Rough figures, taken from calculations and perturbed at random.

The predicted upper bound for the barrier height of long-range 3-D migration for Ag interstitial migration in monoclinic hafnia (q=+2, unpaired electrons: 1), using approximate DFT-r2SCAN, is about 3.3 eV.
For reference, the approximate DFT-r2SCAN upper bound for the barrier height of long-range 3-D migration for Ru interstitial migration in polar orthorhombic hafnia (q=+1, unpaired electrons: 1) is 4.0 eV.
What does approximate DFT-r2SCAN give for the upper limit on E_mig for (0 1 0) in-plane diffusion of Au interstitial migration in ordered ferroelectric Hf0.5Zr0.5O2 (q=-1) (remark: In r2SCAN a form with the displaced host atom further from the guest, or the host further rearranged, lies up to 0.1 eV below the lowest compact form)? 1.21 eV.
Within the approximate DFT-r2SCAN approximation, the upper bound for the barrier height of long-range 3-D migration for Na interstitial migration in garnet Y3Al5O12 (q=+1) takes the value 0.7 eV.
Approximate DFT-r2SCAN puts the upper bound for the barrier height of long-range 3-D migration for Cu interstitial migration in rutile stannic oxide (q=+2, unpaired electrons: 1) at 1.73 eV.
When Si migration by the vacancy mechanism in HfO2 (Pca21, polar orthorhombic, on Hf's site, paired with a vacancy of Hf, charge -4) is treated with approximate DFT-r2SCAN, the upper limit on E_mig for (0 1 0) in-plane diffusion is about 3.8 eV.
If you need the upper bound for the barrier height of long-range 3-D migration for Cl migration by the interstitial mechanism in ZrSiO4 (I41/amd, zircon-type, charge +1), approximate DFT-r2SCAN gives 1.22 eV.
According to approximate DFT-r2SCAN, the upper limit on E_mig for (2 0 -1) in-plane diffusion for Au interstitial migration in θ-aluminum oxide (q=-1) (remark: In r2SCAN a form with the displaced host atom further from the guest, or the host further rearranged, lies up to 0.5 eV below the lowest compact form) equals 3.99 eV.
The approximate DFT-r2SCAN result for the upper bound for the barrier height of long-range 3-D migration of Mn migration by the interstitial mechanism in HfO2 (P21/c, monoclinic, charge +2, unpaired electrons: 3) (remark: If the spin changes on the way, to 5 unpaired electrons, the barrier in r2SCAN could be as low as 2.97 eV; If the spin changes on the way, to 5 unpaired electrons, the barrier in HSE06 could be as low as 2.69 eV) is about 3.86 eV.
In the case of W interstitial migration in hexagonal lanthana (q=+6), the upper bound for the barrier height of long-range 3-D migration from approximate DFT-r2SCAN is about 2.82 eV.
Within the approximate DFT-r2SCAN approximation, the upper bound for the barrier height of long-range 3-D migration for Pt migration by the interstitial mechanism in Al2O3 (C2/m, θ-phase, charge +2) takes the value about 3.1 eV.
Approximate DFT-r2SCAN upper limit on E_mig for (1 0 0) in-plane diffusion for migration of the Y(Ga)–V(Ga) pair in β-gallium(III) oxide (q=-3) (remark: r2SCAN's barrier changed by +0.34 eV from the smaller supercell to the larger, so it may not be converged in the cell's size; In r2SCAN a form with the empty site further from the guest, or the host further rearranged, lies up to 0.2 eV below the lowest compact form): about 2.83 eV.
Q: What is the approximate DFT-r2SCAN upper bound for the barrier height of long-range 3-D migration for Be interstitial migration in orthorhombic yttrium trifluoride (q=+2)? A: 0.91 eV.
Entry for As migration by the interstitial mechanism in Si2N2O (Cmc21, orthorhombic, charge -1): approximate DFT-r2SCAN upper limit on E_mig for (1 0 0) in-plane diffusion = 3.34 eV.
